Approximate values from a learned model for real and hypothetical materials (not first-principles results).

compound; symmetry; system; theory; remark; result
I-doped Ir at 800 K; -; -; ML-DFT (r2SCAN); -; segregation free energy at grain boundaries (ΔF_seg) -1.76 eV
Si15H17TeO3; P-1; -; ML-r²SCAN+rVV10; -; electron effective mass m* 2.40 m0
Na₂Co₅GeO₁₂; No. 46; evaluated at temperature T = 300 K; ML-r²SCAN+U; -; phonon thermal conductivity of the isotopically pure crystal 7.4 W/(m K)
ordered In₀.₁₂₅Ga₀.₈₇₅Sb; No. 216; P in an interstitial position; an ML model of the study of a defect (r²SCAN+rVV10, against HSE06's band edges); further charges may be stable; defect formation energy E_f (EF at midgap, most favorable chemical potentials) 2.76 eV
W₂NiPt₃; No. 8; neutral W vacancy, tungsten chemical potential at its upper limit; ML-DFT (PBEsol); -; ΔEf 1.82 eV
iron antimonate(001); No. 2; -; ML-DFT (r2SCAN); -; surface energy per unit area 0.99 J m-2
SiNb₃Rh₈; No. 160; -; ML-DFT (r2SCAN); -; elastic shear modulus 108 GPa
rutile-type iridium oxide (101) on a hexagonal cadmium sulfide (10-10) substrate; -; -; ML-r²SCAN+rVV10 with HSE06 band edges; this method failed a lab check; φBn 0.67 eV
cesium bismuth bromide perovskite; -; substitutional Cl impurity at the Br site, growth conditions giving the lowest defect formation energy; ML-r²SCAN+rVV10 with HSE06 band edges; further charges may be stable; energy of defect formation with the Fermi level at the gap centre 0.17 eV
CdSeTe (Te content 12.5%)/gallium antimonide, pseudomorphic on InP(001); -; -; ML-HSE06+SOC; this method failed a lab check; electron barrier from the first layer into the second layer 0.87 eV
La₃Y₉In₃GaRh₁₆; No. 123; neutral In vacancy, indium chemical potential at its upper limit; ML-DFT (r2SCAN); -; ΔEf 2.64 eV
bilayer NiMnTeO₆; -; -; ML-r²SCAN+rVV10; this method failed a lab check; energy per unit area required to separate the layers 0.429 J m-2
tantalum digermanide–InAlAs₂ (110) interface; -; -; ML-r²SCAN with HSE06 band edges; this method failed a lab check; φBn 0.53 eV
BiYS₃; No. 161; S vacancy (V_S) diffusion, ion charge: -2, path: the easiest; ML-HSE06 on a learned potential's paths; -; migration barrier Em 0.57 eV
Pt₃In₂Sb; No. 63; Sb/In site exchange, charge: 0; ML-DFT (r2SCAN); -; formation energy of a close antisite pair 0.48 eV
La₅C₂Br₉; No. 62; -; ML-r²SCAN+rVV10; -; effective mass of a hole (m*h) 7.4 m0
amorphous tungsten-hydrogen (88 at.% W and 12 at.% H, 3.004 g/cm3); -; -; ML-r²SCAN+rVV10; a learned potential made the glass; formation energy relative to the pure elements 0.57 eV/atom
TaV₂Te₆; No. 12; -; ML-DFT (r2SCAN); -; ρ(300 K) 175 micro-ohm cm
trichromium silicide–3C-SiC (110) interface; -; -; ML-r²SCAN with HSE06 band edges; this method failed a lab check; φBn 0.49 eV
amorphous tin-germanium-tellurium (4 at.% Sn, 7 at.% Ge and 89 at.% Te); -; -; ML-r²SCAN with HSE06's shift; "a learned potential made the glass; this method failed a lab check"; predicted band gap energy by the Tauc method 0.41 eV
Y₂Sc₂Ga₂O; No. 139; -; ML-DFT (r2SCAN); -; ρ(300 K) 60 micro-ohm cm
CsSi3As3; Pbam; interstitial As; ML-hybrid DFT (HSE06); further charges may be stable; charge-state transition level (−/0) referenced to the VBM 0.96 eV
Sr₃SbBO₃; No. 194; -; ML-r²SCAN, quasi-harmonic to first order; -; r²SCAN orientation-averaged coefficient of linear thermal expansion at 300 K 12.7 10⁻⁶/K
In0.75Al0.25As/In0.4375Al0.5625As on In0.8125Al0.1875P(110); -; -; ML-HSE06+SOC; this method failed a lab check; electron barrier from the first layer into the second layer 0.39 eV